Formula  Space group  System  Theory  Remark  Result
CdCu₂GeTe₂Se₂  No. 42  F(Te) defect, under the most favorable growth conditions for the defect  ML-r2SCAN+rVV10 with HSE06 band edges  further charges may be stable  ΔHf (EF = E_VBM + Eg/2) 1.38 eV
Ni2Bi2IO4F  P21/c  at 300 K  ML-r2SCAN  -  kL (no isotope scattering) 2.60 W/(m·K)
C₁₄H₁₂InBr₅S₈  No. 41  -  ML-r2SCAN+rVV10  -  conduction-band effective mass 4.8 m_e
glassy Co₀.₅₅Zr₀.₂₃B₀.₁₈Mo₀.₀₄  -  -  ML-r2SCAN  a learned potential made the glass  mass density 7.85 g cm⁻³
RhYBe₃O₆  No. 2  -  ML-HSE06  -  high-frequency relative permittivity 3.97
MgB₂F₈  No. 15  -  ML-r2SCAN+rVV10  -  conduction-band effective mass 0.69 m_e
Sn₀.₁₂₅Ge₀.₈₇₅/Ga₀.₆₈₇₅In₀.₃₁₂₅P heterostructure grown on InP(001)  -  -  ML-HSE06 with spin–orbit coupling  this method failed a lab check  VBM of Ge₀.₈₇₅Sn₀.₁₂₅ relative to In₀.₃₁₂₅Ga₀.₆₈₇₅P 0.78 eV
Ga₄Y₂GeSb₂Se₄  No. 146  Al(Ge) defect  ML-r2SCAN+rVV10 with HSE06 band edges  further charges may be stable  acceptor ionization energy (1-/0) 0.04 eV
Sb₂Te₃(0001)/CdSnAs₂(110)  -  -  ML-r2SCAN+rVV10  this method failed a lab check  separation work 0.31 J m-2
BaZrN₂(001)/RuAl₂(111)  -  -  ML-r2SCAN+rVV10  this method failed a lab check  separation work 1.53 J m-2
amorphous Mg50Si50 oxynitride with 37% N  -  -  ML-r2SCAN  a learned potential made the glass  predicted Eg (with band tails) 3.16 eV
Al₂Ca₇Si₂P₁₀  No. 2  -  ML-r2SCAN  -  ε(0) 15.9
WLuO₄Cl  No. 2  -  ML-HSE06  -  predicted Eg 4.74 eV
WAc₂O₆  No. 31  -  ML-r2SCAN, quasi-harmonic to first order  -  direction-averaged linear expansion coefficient αL(300 K) computed with the r2SCAN functional 7.2 ppm/°C
V₃Bi₂Rb₃O₁₂  No. 9  -  ML-r2SCAN  -  shear modulus G 19.7 GPa
Ba₂₅Ra₇O₃₂  No. 187  -  ML-r2SCAN  -  conduction-band effective mass 0.68 m_e
Cd₀.₁₈₇₅Mg₀.₈₁₂₅S₀.₃₁₂₅Se₀.₆₈₇₅/Hg₀.₁₂₅Mg₀.₈₇₅S₀.₉₃₇₅Te₀.₀₆₂₅ heterostructure grown on InP(001)  -  -  ML-HSE06 with spin–orbit coupling  this method failed a lab check  VBM of Cd₀.₁₈₇₅Mg₀.₈₁₂₅S₀.₃₁₂₅Se₀.₆₈₇₅ relative to Hg₀.₁₂₅Mg₀.₈₇₅S₀.₉₃₇₅Te₀.₀₆₂₅ -0.14 eV
MgSe/GaSb₀.₇₅As₀.₂₅ heterostructure grown on InP(001)  -  -  ML-HSE06 with spin–orbit coupling  this method failed a lab check  VBM of MgSe relative to GaAs₀.₂₅Sb₀.₇₅ -2.38 eV
TaKO₂  No. 194  -  ML-r2SCAN  -  average linear thermal expansivity at room temperature 9.0 ppm/°C
Cs3TaSb8  C2  (100) surface  ML-r2SCAN+rVV10  -  surface energy 0.18 J m-2
BAsO₃  No. 182  -  ML-r2SCAN+rVV10  -  bulk elastic modulus 27.0 GPa
(001)-oriented WTi₂CN surface  No. 51  -  ML-r2SCAN  -  work function φ 3.12 eV
MgB₂Te₄  No. 82  V(Te)⁰ defect, Te-rich regime  ML-r2SCAN  -  formation enthalpy 2.73 eV
Sn₂BaO₃  No. 15  Hᵢ defect, under the most favorable growth conditions for the defect  ML-r2SCAN with HSE06 band edges  further charges may be stable  ΔHf (EF = E_VBM + Eg/2) 1.16 eV